Task: estimate the ML-HSE06 hybrid DFT result for TlPuTe2 in R-3m.
Answer: electronic permittivity 9.2

Q: What does ML-HSE06 hybrid DFT give for Mg2SeS in P-4m2?
A: The electronic permittivity is 3.99.

Q: What does ML-HSE06 hybrid DFT give for GdSc3O6 in Pm?
A: The electronic permittivity is 4.23.

Task: estimate the ML-r2SCAN meta-GGA result for CuScSnSe3 in C2.
Answer: electronic permittivity by r2SCAN 12.6

Q: What does ML-HSE06 hybrid DFT give for MnTl4SbI7 in Pnma?
A: The electronic permittivity is 6.32.

Task: estimate the ML-PBEsol+U result for GeMoO4 in P21/c.
Answer: electronic permittivity 7.54

Q: What does ML-r2SCAN+U and HSE06 give for Ba7Pb(GaO3)6 in R-3?
A: The electronic permittivity is 3.48.

Q: What does ML-r2SCAN meta-GGA give for Cd7Hg2(OH)Se2S6Cl in P21/m?
A: The electronic permittivity by r2SCAN is 5.63.